- NaOCBr in R3m: ML-r2SCAN shifted to the HSE06 gap optical birefringence (λ → ∞) 0.227
- Tc2CsI2Br4 in Cc: ML-r2SCAN+rVV10 shifted to the HSE06 gap optical birefringence (λ → ∞) 0.166